None of the values below was calculated or measured; each is a machine-learned estimate of what the named method would yield. Some random noise has been added.

For CoAl(110) deposited over 4.7e14 atoms/cm² of hydrogen on V-terminated VB2(0001) (remark: this method has passed no lab check, and failed one on pairs that react), the work of separation after relaxation at the ML-r2SCAN+rVV10 level of theory is about 4.0 J m-2.
The table lists the ML-DFT-HSE06 association energy (neutral pair from neutral constituents, energy released on pairing) for the Fe_Ge–La_Ge pair in diamond-cubic Ge (Fd-3m, #227) as 1.75 eV.
Density functional theory with ML-DFT-HSE06 puts the pairing energy (neutral defects, > 0 is attractive) for Ni on La's site next to interstitial H in hexagonal La2O3 (P-3m1) at 1.4 eV.
The predicted relaxed separation energy per unit area for Sn(100) on KCl(001) with a sheet density of 1.2e15 chromium atoms per cm² between them (remark: this method failed a lab check: a work of adhesion's change between two substrates), using ML-r2SCAN+rVV10, is 0.4 J m-2.
Based on ML-DFT-HSE06, the binding energy (neutral pair relative to its separate neutral parts, positive if bound) for an adsorbed ruthenium atom with an adsorbed manganese atom as its nearest neighbour in 1L-MoS2 is estimated at 2.1 eV.
For the relaxed separation work for Au(111) on MoB(112) with an amount of boron equivalent to 1/4 ML between them (remark: this method has passed no lab check, and failed one on pairs that react), the ML-r2SCAN+rVV10 value is 2.8 J m-2.
